ML estimates for known or invented materials (not calculations)

[ML-DFT (r2SCAN)] a-W0.43Ge0.35Ta0.12La0.1OxNy (N/(N+O) = 0.23) (remark: a learned potential made the glass): static dielectric constant = 12.8
[ML-DFT (r2SCAN)] amorphous Si53Fe44Ge3 oxide (remark: a learned potential made the glass): static dielectric constant = 6.52
[ML-DFT (r2SCAN)] a-Ge0.82Zr0.14Al0.04O1.98 (remark: a learned potential made the glass): static dielectric constant = 7.32
[ML-DFT (r2SCAN)] a-B11Mo12Se77 (remark: a learned potential made the glass): static dielectric constant = 9.5
[ML-DFT (r2SCAN)] a-Al13Ga11Sb28Se48 (remark: a learned potential made the glass): static dielectric constant = 20.0
[ML-DFT (r2SCAN)] a-Te0.54La0.35Al0.11O1.77 (remark: a learned potential made the glass): static dielectric constant = 17.2
[ML-DFT (r2SCAN)] a-Ti0.64La0.36O1.82 (remark: a learned potential made the glass): static dielectric constant = 26.7
[ML-DFT (r2SCAN)] a-Se69Te31 (remark: a learned potential made the glass): static dielectric constant = 17.7